Machine-learning estimates, not calculations

## rutile SnO2 (P42/mnm), nearest-neighbor pair of a Zr atom occupying a Sn site and Re replacing a Sn atom
ML-estimated HSE06 results
binding energy in the neutral charge state: 0.23 eV

## hexagonal La2O3, Sc_La-O_i complex
ML-HSE06 results
binding energy of the 0 complex: 0.27 eV

## tungstenite (tungsten(IV) sulfide) (P6_3/mmc, hexagonal), K interstitial neighboring the vanadium interstitial
estimated DFT-HSE06 results
E_bind (isolated defects minus complex) for Fermi energy at the valence band edge: -0.95 eV

## hexagonal boron nitride, Mg atom occupying a B lattice site neighboring an interstitial vanadium atom
surrogate DFT-HSE06 results
E_bind (Mg_B^{-1} + vanadium_i^{+2} ⇌ (Mg_B–vanadium_i)^{+1}, energy cost of separating the pair): 3.44 eV

## zinc-blende ZnS (F-43m), Ga_Zn substitution next to substitutional lanthanum on the zinc sublattice
ML-predicted HSE06 results
binding energy (positive if they attract) (Fermi level at the conduction band's bottom): 0.65 eV

## β-Ga2O3, W_Ga-V_Ga complex
surrogate HSE06 results
binding energy (positive if they attract) (W_Ga(+3) + v_Ga(-1) → W_Ga–v_Ga(+2)): 2 eV

## α-quartz SiO2 (P3221), Ge_Si-Li_i complex
surrogate HSE06 results
binding energy (positive if they attract) (Fermi level at mid-gap): 0.02 eV

## monoclinic ZrO2, complex of a single W atom replacing Zr and a single S atom replacing O at nearest-neighbour separation
ML-predicted HSE06 results
energy released by the reaction S_O(+2) + W_Zr(+2) → S_O–W_Zr(+4): -0.48 eV

## crystalline InGaZnO4, with Ga and Zn ordered in rows, Sc on Zn's site next to interstitial H
surrogate HSE06 results
binding energy (positive if they attract) (between neutral defects): -0.22 eV

## tetragonal SnO, Nb_Sn substitutional defect with the P_O substitutional defect as its nearest neighbour
ML-estimated HSE06 results
binding energy of the pair in charge state 0: 0.51 eV

## 4H-SiC (P63mc), magnesium on the silicon site beside iron substituting for silicon
ML-estimated HSE06 results
binding energy for Fe_Si(0) + Mg_Si(-1) → Fe_Si–Mg_Si(-1): 0.64 eV

## hafnon, HfSiO4, Ge_Hf substitution paired with Y substituting for Hf
ML-HSE06 results
pair binding energy at total charge -3: -0.49 eV

## ZB InP, cadmium substituting for indium next to gallium replacing a phosphorus atom
surrogate HSE06 results
neutral-state association energy: 1.29 eV

## zinc-blende GaP, nearest-neighbor pair of cadmium on the gallium site and carbon in place of one phosphorus atom
ML-estimated HSE06 results
binding energy (positive if they attract) (C_P(-1) + Cd_Ga(-1) + h⁺ → C_P–Cd_Ga(-1)): 0 eV

## beta-Si3N4, C-on-N substitution as a nearest neighbour of C occupying one N site
surrogate HSE06 results
binding energy of the complex formed via C_N(0) + C_N(0) → C_N–C_N(0): 0.83 eV

## silicon, Ge on the Si sublattice in the first coordination shell of interstitial Cl
ML-predicted HSE06 results
charge-neutral pair binding energy: -0.05 eV

## HfO2 (Pca21), nearest-neighbor pair of Ta replacing a Hf atom and substitutional Ca on the Hf sublattice
estimated HSE06 results
binding energy with the Fermi level at mid-gap: 0.51 eV

## rhombohedral LaAlO3, nearest-neighbor pair of interstitial manganese and substitutional fluorine on the oxygen sublattice
surrogate HSE06 results
binding energy for F_O(+1) + Mn_i(+3) → F_O–Mn_i(+4): -0.39 eV

## α-Al2O3, Li_i defect and substitutional In on the Al site on neighbouring sites
ML-HSE06 results
binding energy, neutral complex from neutral partners: 1.04 eV

## wurtzite GaN, complex of one Fe atom in an interstitial position and interstitial F at nearest-neighbour separation
estimated HSE06 results
binding energy (positive if they attract) (F_i(-1) + Fe_i(0) → F_i–Fe_i(-1)): 0.47 eV

## anatase TiO2, Ga on Ti's site next to Zr on Ti's site
ML-estimated HSE06 results
binding energy (Fermi level at the conduction band's bottom): -0.01 eV

## tetragonal SrTiO3, Fe replacing a Ti atom paired with Mo on the Ti site
ML-HSE06 results
complex binding energy with E_F at the conduction band's bottom: -0.04 eV

## ZrSiO4 (I41/amd), complex of substitutional hafnium on the zirconium sublattice and indium on the silicon site
surrogate HSE06 results
energy lowering upon pairing, Hf_Zr(0) + In_Si(0) → Hf_Zr–In_Si(0): 0.13 eV

## CuAu-I ordered InGaAs2 (P-4m2), 1NN complex of Zr on the Ga sublattice with interstitial As, an ordered alloy
ML-HSE06 results
neutral-state association energy: 0.33 eV